Estimates from a network trained on simulations for known or invented materials (not calculations):

BiTe2Se6 (space group C2/m) by ML-vdW-DF-cx -> E_form -0.05 eV atom⁻¹